Calculated results with some random noise added

At the approximate r2SCAN level, interstitially diffusing Ge in charge state +2 in ZnSe (zinc-blende) shows a migration energy (in all three dimensions) of 0.55 eV. At the approximate r2SCAN level, the +1 state of Na on interstitial sites in zinc-blende GaAs shows a migration enthalpy (in all three dimensions) of 1.03 eV. At the approximate HSE06 level, the nearest-neighbour configuration of the Hf-on-In substitution and Li occupying one Zn site in InGaZnO4 (P2/m) (an ordered alloy) shows a binding energy (positive if they attract) (Hf_In(+1) + Li_Zn(+1) → Hf_In–Li_Zn(+2)) of -0.01 eV. According to approximate HSE06, a complex of a Si_Hf substitution and a Ta_Hf substitution in monoclinic HfO2 (remark: some electrons of Si_Hf–Ta_Hf(-2) may be the host's own; some electrons of Si_Hf–Ta_Hf(-3) may be the host's own) has a position of the -2/-3 level above the VBM of 5.99 eV. According to approximate HSE06, P_i [+5] in β-Ga2O3 (remark: In r2SCAN a form with the displaced host atom further from the guest, or the host further rearranged, lies up to 0.2 eV below the lowest compact form) has a diffusion barrier (along [0 1 0]) of 2.66 eV. At the approximate HSE06 level, vacancy-mediated Cl_O (V_O partner), q = +3 in monoclinic ZrO2 shows a migration energy (within the (1 0 0) plane) of 1.84 eV. At the approximate HSE06 level, the N_i defect and the Si-on-C substitution on neighbouring sites in 4H-SiC (remark: Si_C–N_i can rearrange into a lower defect; N_i can rearrange into a lower defect) shows a binding energy (positive if they attract) (Si_C(0) + N_i(-1) → Si_C–N_i(-1)) of -0.01 eV. According to approximate HSE06, N at an O site beside a Li_Zn substitution in wurtzite ZnO (P63mc) (remark: the host may rearrange around Li_Zn–N_O(+2)) has a +2/-1 thermodynamic level below the CBM of 1.76 eV. At the approximate HSE06 level, interstitial H next to interstitial H in bulk hexagonal BN shows a fixed-charge binding energy (q = -2) of -1.04 eV. According to approximate HSE06, the V_O defect and the Ga_Sn substitutional defect on neighbouring sites in alpha-SnO (P4/nmm) has a thermodynamic +1/-1 level above the valence band of 0.62 eV. At the approximate r2SCAN level, vacancy-assisted Ti on Ni sites (with V_Ni) in orthorhombic NiSi (remark: The lowest form has the vacancy as far from the guest as the definition allows, so they may repel, and be kept together only by the definition) shows a rate-limiting migration barrier (along [0 1 0]) of 2.96 eV. At the approximate HSE06 level, the +1 state of In in interstitial configuration in Si2N2O (Cmc21) (orthorhombic) shows a kinetic barrier to long-range diffusion (along [0 0 1]) of 1.02 eV. At the approximate HSE06 level, Mg in interstitial configuration with charge +2 in wurtzite GaN shows a migration barrier (in all three dimensions) of 1.66 eV. According to approximate HSE06, a single S vacancy and a vacancy on the S sublattice on neighbouring sites in cubic ZnS has an equilibrium binding energy at mid-gap of 0.19 eV. At the approximate HSE06 level, Ta interstitial with charge +2 in GeO2 (α-quartz, unpaired electrons: 1) (remark: In r2SCAN a form with the displaced host atom further from the guest, or the host further rearranged, lies up to 0.3 eV below the lowest compact form) shows a rate-limiting migration barrier (along [0 0 1]) of 0.45 eV. According to approximate HSE06, the nearest-neighbour configuration of a single Hf atom replacing La and a single O vacancy in hexagonal La2O3 (remark: a level of v_O(-1) may be missing) has a reaction energy gain for Hf_La(-1) + v_O(-1) → Hf_La–v_O(-2) of 0.65 eV. According to approximate HSE06, F on the O sublattice as a nearest neighbour of the Ta_Hf substitutional defect in HfZrO4 (Pc) (an ordered alloy) has an equilibrium binding energy at mid-gap of -0.24 eV. At the approximate HSE06 level, a complex of a vacant Al site and one Sc atom in place of a host Al atom at nearest-neighbour separation in wurtzite AlN (remark: Sc_Al–v_Al can rearrange into a lower defect; v_Al can rearrange into a lower defect) shows a binding energy (positive if they attract) (Sc_Al(0) + v_Al(-2) → Sc_Al–v_Al(-2)) of 0.07 eV. According to approximate HSE06, interstitial C directly beside substitutional As on the Si site in silicon has a 0/-1 charge-state transition energy above the VBM of 1.3 eV. At the approximate HSE06 level, a vacant O site beside a Zr atom occupying a Sc site in cubic Sc2O3 (Ia-3) shows a charge-conserving binding energy for Zr_Sc(+1) + v_O(+2) → Zr_Sc–v_O(+3) of -0.36 eV. According to approximate HSE06, the first-neighbour pair formed by the Si_N substitutional defect and Si at a site normally held by N in β-Si3N4 has a location of ε(+2/0) above the valence band edge of 0.57 eV. At the approximate HSE06 level, the Sn_In-V_Ga complex in CuAu-I ordered InGaAs2 (P-4m2) (an ordered alloy) (remark: Sn_In–v_Ga can rearrange into a lower defect) shows a (-1/-2) level measured from the valence band maximum of 0.8 eV. According to approximate HSE06, the O vacancy directly beside the Zr-on-Si substitution in α-quartz SiO2 has a transition level above valence band (0/-1) of 7.24 eV. At the approximate HSE06 level, substitutional As on the Si sublattice paired with substitutional Sb on the Si sublattice in zinc-blende SiGe (F-43m) (an ordered alloy) shows a neutral complex dissociation energy of 0.08 eV.